Task: estimate the ML-r²SCAN with HSE06 band edges result for Mg on Al's site in Ga3AlP4 (space group I-42m) (in the growth that favours it most) (remark: further charges may be stable).
Answer: formation energy with Fermi level in mid gap 0.49 eV

Q: What does ML-r2SCAN meta-GGA give for paired O-on-S and S-on-O antisites in monoclinic OS₂Y₂ (space group P2₁/c) (charge: 0)?
A: The energy to exchange two nearby atoms is 2.38 eV.

Task: estimate the ML-HSE06 hybrid DFT result for the (1 0 0) facet of orthorhombic BrCaHO (space group Pnma) (from the bulk band edges).
Answer: ionization energy 7.58 eV

Q: What does ML-r2SCAN meta-GGA give for amorphous Si83Sc17 oxide (remark: a learned potential made the glass)?
A: The estimated gap with tail states is 4.55 eV.

Task: estimate the ML-r2SCAN meta-GGA result for tetragonal As₃Lu₄O₁₆P (space group I4₁/amd).
Answer: mean electron mass 0.52 m_e

Q: What does ML-r2SCAN meta-GGA give for paired Ta-on-Zr and Zr-on-Ta antisites in tetragonal CTaZr (space group P4/nmm) (charge: 0)?
A: The energy to exchange two nearby atoms is 1.09 eV.

Task: estimate the ML model of a dielectric-dependent hybrid + spin-orbit coupling result for a β-Al₀.₂₅In₀.₂₅Ga₁.₅O₃/β-Al₁.₅In₀.₂₅Ga₀.₂₅O₃ heterostructure, strained to β-AlInO₃ (010) (remark: this method failed a lab check).
Answer: electron barrier from the first layer into the second 0.93 eV

Task: estimate the ML model of a learned potential result for amorphous Ga15As6Se66Te13.
Answer: density 4.58 g/cm³

Task: estimate the ML-r²SCAN+rVV10 result for cubic ZrRu (100) on cubic CuI (110) (remark: this method failed a lab check).
Answer: work of separation 2.01 J/m²

Task: estimate the ML-r2SCAN meta-GGA result for the (1 2 1) facet of orthorhombic Ca₂GeSe₄ (space group Pnma).
Answer: surface energy 0.53 J/m2

Task: estimate the ML-HSE06 hybrid DFT result for the (0 1 0) facet of monoclinic NaS₄Ti (space group P2₁/c) (from the bulk band edges).
Answer: ionization energy 5.43 eV

Q: What does ML-GW (G0W0 from HSE06) give for Rb3InAs2 (space group Ibam)?
A: The estimated band gap is 1.41 eV.

Q: What does ML-r²SCAN+rVV10 give for the (0 1 0) facet of orthorhombic HfRu₂Se₆ (space group Pmn2₁) (from the bulk band edges)?
A: The ionization energy is 5.34 eV.

Task: estimate the ML-r2SCAN meta-GGA result for the (100) surface of K2HfGeO5 (space group P4/nmm) (from the bulk band edges).
Answer: ionization energy 4.85 eV

Q: What does ML-r²SCAN+rVV10 give for triclinic C₁₁H₁₅NO₅ (space group P1̄)?
A: The hole mass is 9.8 m_e.

Task: estimate the ML-r²SCAN and r²SCAN+rVV10 result for tetragonal Cd₂MgMnSe₄ (space group I4₁cd).
Answer: static permittivity 8.9

Q: What does ML-r²SCAN+rVV10 with HSE06 band edges give for Pm substituting for Sr (Pm_Sr) in monoclinic AsPSb₂Sr₆ (space group P2₁/c) (remark: further charges may be stable; 4f levels left out)?
A: The transition level above valence band (+1/0) is 1.52 eV.

Q: What does ML-r²SCAN+rVV10 give for A15 Nb₃Au (100) on tetragonal BaWO₄ (001) (remark: this method failed a lab check)?
A: The work of separation is 1.60 J/m².

Task: estimate the ML-r2SCAN meta-GGA result for the (120) surface of CsZr2 (space group P21/c).
Answer: surface energy 0.28 J/m2

Task: estimate the ML-r²SCAN+rVV10 result for P42/mnm TaO2(100) on I41/amd ThSiO4(110) (remark: this method failed a lab check).
Answer: work of separation 1.57 J/m²

Task: estimate the ML-r²SCAN+rVV10 result for tetragonal B₂Ta₃ (space group P4/mbm).
Answer: estimated band gap 0.00 eV

Q: What does ML-DFT-LDA give for the (1 3 0) facet of orthorhombic BiPd₂ (space group Cmcm)?
A: The surface energy is 0.98 J/m2.

Task: estimate the ML-r2SCAN meta-GGA result for Nb6Co6Ge8Pd3 (space group I-4m2).
Answer: energy of formation -0.39 eV/atom

Q: What does ML-r²SCAN with hybrid band edges give for Ga₀.₈Al₀.₂O₁.₅ in contact with 4H-SiC (remark: a learned potential made the glass; this method failed a lab check)?
A: The electron barrier is -0.76 eV.